Estimates from a network trained on simulations for known or invented materials (not calculations)

ZnGaSbS (R3m), (112̄0)-oriented surface | ML-r2SCAN+rVV10 | ionization potential 5.02 eV
Cmc2₁ MoP₂(010) deposited on I4̄2d SiO₂(110) | ML-r2SCAN+rVV10 with HSE06 band edges (remark: this method failed a lab check) | electron barrier 3.26 eV
K3Dy2Nb4Ge2BiTe14 (P-1), neutral Te vacancy, Te-rich | ML-r2SCAN+rVV10 | formation energy 2.43 eV
face-centered tetragonal indium, ruthenium dissolved at low concentration | ML-r2SCAN | heat of solution from its element 1.27 eV